Estimates, from a fitted model

compound | ML-estimated modulus of compression [GPa]
Sr(HO)2: 31.8
CuF: 62
Fe0.9207Ni0.1023Sb: 100
Li4As4BrNO6 (P6/mmm): 37.4
GdCoO3: 177
Yb0.92Ni4Sb7.8Sn4.2: 82
Ir0.18Ru0.82: 322
EuFe2Si2 (P-3m1): 86
TiNbInC: 164
YBaZnO4: 112
Sc2PdS4: 81
Be0.7Fe0.3O: 183
Tl3SnF7: 27.5
Ca2Si2NiGe4: 74
CRu2PrAl2: 144
Zr2.19Os2Sn0.81: 193
SnSeO4: 31.6
Fe1.26Mg0.74SiO4: 143
Zr0.7Ti0.3O2: 164
SiNiO3: 141
Hg2TeS4: 24.2
DyCr2Ga2: 88
Al2Co: 131
SeClO: 13.7